Learned estimates of DFT results (not simulated directly).

formula, symmetry, method, average electron effective mass [m₀]
BiF7Ru, R-3, ML-r2SCAN+rVV10, 20
CFLaN2, Cmcm, ML-r2SCAN, 1.1
AlGe2Mn3O10Sr, P-1, ML-r2SCAN+U, 0.4
Cs2O2Zn, P21212, ML-r2SCAN, 0.4
As2NiS4, Fd-3m, ML-r2SCAN, 0.7
F3Fe2K, P31m, ML-r2SCAN, 0.8
GaO6RhTa, P42nm, ML-r2SCAN, 7
FrKP2Pt, Cmcm, ML-r2SCAN+rVV10, 0.8
AlO7Rh3Sr, Cmme, ML-r2SCAN, 1.8
O7SrTeY2, P21/c, ML-r2SCAN, 0.7
AuF8Ga10I2N2S2, C2/c, ML-r2SCAN+rVV10, 0.9
O6TaTiV2, P1, ML-r2SCAN+U, 5
CoAl2Se4, P-421m, ML-r2SCAN, 6
CdHg3H8S4, C2/m, ML-r2SCAN+rVV10, 0.4
F9PdRb3V, P31c, ML-r2SCAN+U, 12
AtCe3O4, P-6m2, ML-r2SCAN+U, 2.4